ML-HSE06 + spin-orbit coupling predicts that the junction between Si1−xGex (x = 0.9375) and Ge on a (001) Ge0.96875Sn0.03125 substrate (remark: this method failed a lab check) has a conduction band offset (Ge relative to Si0.0625Ge0.9375) of 0.0 eV.

ML-r2SCAN with HSE06 band edges gives As_S in iridium(IV) sulfide (space group Pnma) (remark: further charges may be stable) an E(0/1-) - E_VBM of 0.0 eV.